Surrogate-model predictions

{"compound": "wurtzite GaN", "space_group": "P6_3mc", "system": "pair made of titanium replacing gallium and yttrium replacing gallium", "method": "ML-estimated DFT-HSE06", "binding energy (positive if they attract) (between neutral defects) [eV]": 0.14}
{"compound": "2H-AlN", "system": "pair made of bromine replacing nitrogen and lithium replacing aluminum", "method": "ML-DFT-HSE06", "binding energy (positive if they attract) (Fermi level at the valence band's top) [eV]": 1.17}